A fitted model's guesses for known or invented materials (not simulated directly):

ZnCaSi4O10 (space group P4/ncc, No. 130), neutral Ca vacancy, under calcium-rich conditions by ML-DFT-r2SCAN -> unrelaxed formation energy 11.8 eV
YTlF4 (space group C2/c, No. 15), neutral Tl vacancy, under thallium-rich conditions by ML-DFT-r2SCAN -> unrelaxed formation energy 3.44 eV
Co2GaKS6 (space group Pmn21, No. 31), neutral Co vacancy, under cobalt-rich conditions by ML-r2SCAN+rVV10 -> unrelaxed formation energy 2.41 eV
tristrontium tungstate (space group P21/c, No. 14), neutral O vacancy, under oxygen-rich conditions by ML-DFT-r2SCAN -> unrelaxed formation energy 6.6 eV
VZrN2 (space group P4/mmm, No. 123), neutral vanadium vacancy, under vanadium-rich conditions by ML-DFT-r2SCAN -> unrelaxed formation energy 2.64 eV
divanadium carbide (space group P-3m1, No. 164), neutral C vacancy, under carbon-rich conditions by ML-DFT-r2SCAN -> unrelaxed formation energy 3.14 eV
SeGe (space group Cmme), neutral Ge vacancy, Ge-rich by ML-DFT-r2SCAN -> unrelaxed formation energy 1.22 eV
Rh2Ir2La (space group P4/mmm, No. 123), neutral La vacancy, under lanthanum-rich conditions by ML-DFT-r2SCAN -> unrelaxed formation energy 5.8 eV